# A fitted model's guesses for real and hypothetical materials

[ML-r2SCAN] Ti6Fe5 (Immm), (105) surface: surface energy = 2.36 J m⁻²
[ML-r²SCAN+U+rVV10] PbPuI₆ (P-31m): heat of formation = -0.93 eV atom⁻¹
[ML-r2SCAN] BaZnTi2O6 (Fm-3m), (211) surface: VBM depth below vacuum = 6.38 eV
[ML-r2SCAN] Ti₂RuO₆ (I4₁/amd), (110) facet: surface energy = 0.92 J m⁻²